Estimates, from a fitted model

# ML-estimated static dielectric constant; ML-estimated temperature of fusion [kelvins]
NbGdCa2O6 is 29.1, 2357
Na3BiW2O7 is 13.0, 1104
KBiN0.95Br0.05Cl3O3 is 11.2, 579
hexagonal Ca2Li2Ge2O7 (P6_122, hexagonal) is 9.1, 1510